compound, symmetry, case, method, remark, result
AlNi2Rh, "R-3m, No. 166", -, ML-r2SCAN, -, formation enthalpy -0.43 eV per atom
LaB4Si(010) surface, "Cmmm, No. 65", -, ML-r2SCAN, -, electron work function 3.85 eV
Sr2S(10-14) surface, "R-3m, No. 166", -, ML-r2SCAN+rVV10, -, electron work function 2.35 eV
Mo3La2O12(001) surface, "Pba2, No. 32", -, ML-r2SCAN, -, surface energy γ 0.44 J m⁻²
Zn2BeLi2Si2H10(10-1) surface, "P-1, No. 2", -, ML-r2SCAN, -, valence band maximum below the vacuum level 5.16 eV
AlInSe3, "Cc, No. 9", Se_i defect, ML-r2SCAN+rVV10 with HSE06 band edges, further charges may be stable, E(+/0) - E_VBM 0.44 eV
Ca3CuSn2C6O18, P-1, -, ML-r2SCAN+rVV10, -, hole effective mass mh* 6.9 m0
Ba4SrFeTa2O12, Cm, -, ML-HSE06, -, high-frequency dielectric constant ε∞ 4.46
Zn2CsBO4(114) surface, "I-42m, No. 121", -, ML-r2SCAN, -, surface energy γ 0.54 J m⁻²
LiAsSeS, "Pnnm, No. 58", -, ML-r2SCAN, -, optical dielectric constant calculated with r2SCAN 11.7
amorphous (SnO2)0.587(MgO)0.25(Al2O3)0.087(ZnO)0.076, -, -, ML-r2SCAN+rVV10, a learned potential made the glass, formation energy per atom -2.18 eV per atom
NdAu2Se2, I4/mmm, (101) surface, ML-r2SCAN, -, surface energy γ 0.32 J m⁻²
NiCrSb2, "P-3m1, No. 164", -, ML-r2SCAN, -, estimated bandgap energy 0.00 eV
Ta3Si2, "P4/mbm, No. 127", "V_Ta^× defect, Ta-rich limit", ML-r2SCAN, -, energy of formation 1.65 eV
ordered Ga0.25Al1.75Te3, "Pm, No. 6", Ga_i defect, ML-r2SCAN+rVV10 with HSE06 band edges, further charges may be stable, E(+/0) - E_VBM 1.51 eV
Tb2Co2TeIr2Pt6, Pmm2, (110) surface, ML-PBEsol, -, electron work function 4.43 eV
SnCdCaO4, "Imma, No. 74", -, ML-r2SCANh, -, total (electronic + ionic) dielectric constant 9.3
GaN (000-1) covered by AuGa2, -, -, ML-r2SCAN with HSE06 band edges, this method failed a lab check, Schottky barrier Φn 1.18 eV
WSrS4, "I41/a, No. 88", -, ML-r2SCAN+rVV10, -, estimated bandgap energy 1.63 eV
Au4La3Si4, "Immm, No. 71", -, ML-r2SCAN, -, ωp 3.04 eV
ordered Ba0.4Sr0.6CaSi2GeAu, "Fmmm, No. 69", -, ML-r2SCAN, -, ωp 2.29 eV
Pd7ZnSi2, I4/mmm, -, ML-PBEsol, -, resistivity ρ at 300 K 10.9 micro-ohm cm
AuScSrTe2S, "Cmcm, No. 63", "V_Te defect, at the allowed chemical potentials that minimize its formation energy", ML-r2SCAN+rVV10 with HSE06 band edges, further charges may be stable, formation energy for EF in the middle of the band gap 1.79 eV
BePt2La, "P6222, No. 180", "vacancy-mediated Pt self-diffusion, path: the easiest", ML-r2SCAN on a learned potential's paths, -, migration energy ΔEm 1.25 eV